ML-r²SCAN gives Fe2Rh5Zn (space group I4/mmm) an electron-phonon resistivity at 300 K of 22.4 uOhm cm.
ML-r²SCAN predicts that HgSb2Br8 (space group #2) (remark: without LO-TO splitting) has a highest-frequency Γ mode without LO–TO splitting of 229 1/cm.
ML-r2SCAN+rVV10 gives amorphous silicon titanium oxynitride (Ti/(Si+Ti) = 0.46, N/(N+O) = 0.48) (remark: a learned potential made the glass) a gravimetric density of 3.35 g cm⁻³.
ML-r2SCAN on a learned potential's paths predicts that aluminum vacancy diffusion in Al7BP8 (space group #163) (ion charge: 3, path: the easiest) has a migration barrier Em of 1.34 eV.